Neither calculated nor measured, every value below is a machine-learned model's estimate of what the named method would find. Some random noise has been added.

The ML-HSE06 number for the E_bind (> 0 is attractive) for neutral defects of a defect pair of La on a lattice site and an interstitial Mo atom (La(Ge)–Mo(i)) in diamond-cubic germanium (Fd-3m) is 2.13 eV.
Question: For an interstitial Fe atom paired with an interstitial Zr atom in diamond-cubic Ge (Fd-3m, #227), what is the binding energy (positive if they attract) (between neutral defects) in ML-HSE06? Answer: 1.84 eV.
Within ML-HSE06, the E_bind for neutral pair from neutral constituents (energy released on pairing) for B on Ge's site next to Cd on Ge's site in diamond-cubic Ge (Fd-3m) comes to 0.5 eV.
For the E_bind for neutral defects (positive means attraction) for the complex formed by a bismuth substitutional and the vanadium interstitial in diamond-cubic germanium, the ML-HSE06 value is about 0.4 eV.
We consider Si containing the cobalt interstitial attached to the vacancy-dopant cluster B3V, for which the ML-HSE06 capture energy (drop in energy on adding one neutral interstitial to the neutral cluster) is 2.7 eV.
Note that the ML-HSE06 binding energy (positive if they attract) (between neutral defects) for the complex formed by vanadium in an interstitial position and substitutional Ba in diamond-cubic germanium (Fd-3m, No. 227) is about 2.3 eV.
